Calculated results with some random noise added

{"formula": "4H-carborundum", "sg": "P63mc", "case": "Ge_Si-C_Si associate", "xc": "approximate HSE06", "binding energy of the complex (> 0 is attractive) for EF at the VBM [eV]": 0.34}
{"formula": "baddeleyite-type hafnium dioxide", "case": "Si_Hf-Ba_Hf associate", "xc": "approximate HSE06", "remark": "the host may rearrange around Ba_Hf–Si_Hf(0); the host may rearrange around Ba_Hf(0)", "binding energy of the complex (> 0 is attractive) for neutral pair from neutral constituents [eV]": 1.56}